Estimates, from a fitted model

# ML-estimated bandgap [eV]; ML-estimated static relative permittivity; ML-estimated melting point [kelvin]; ML-estimated total thermal conductivity [W/(m K)]; ML-estimated highest phonon frequency [meV]
HgLu₂O₁₁Sn₂Sr₃: 3.66 16.2 1969 1.5 88.4
potassium lithium palladium bromide K₁.₈Li₀.₂PdBr₄: 1.72 5.5 714 0.9 35.2
PbS₀.₂₅Se₀.₇₅: 0.25 236 1309 1.4 7.71
AsLa₂NiO₆: 2.69 17.9 1886 2.9 91.3
cesium hexabromoselenate(IV): 2.19 7.8 899 0.50 27.3
zinc beryllium vanadium oxide Zn₀.₉Be₀.₁V₂O₆: 2.11 13.7 1093 3.1 121
GaO₉P₃: 7.30 4.97 1035 3.2 162
LaYCd2Te5: 1.06 17.6 1328 0.62 23.3
MgSn₀.₉₇Hf₀.₀₃B₂O₆: 5.46 8.5 1741 11 154
Cs₁.₀₄Cu₀.₉₆ZnGeS₄: 2.63 8.2 1162 1.0 52.6
B₉K₄S₉: 2.94 7.0 987 3.9 147
cobalt nickel oxide Co₂.₈Ni₀.₂O₄ [Fd3̄m, No. 227]: 1.39 11.1 1794 8 83.1
barium holmium tungsten oxide Ba₃Ho₂WO₉: 3.51 27.4 2428 2.3 98.9
KNbO₇Te₂: 3.70 32.1 1190 1.3 111
CsNdZn₀.₂Cd₀.₈Te₃: 1.79 12.3 1314 0.63 21.5
SSbZn: 1.14 17.2 1066 2.7 38.8